Values estimated by a neural network for materials that may not exist (not first-principles results).

When Nb3PdCu (I4mm) is calculated with ML-r2SCAN, the reflectance at a wavelength of 450 nm is 57.2 %.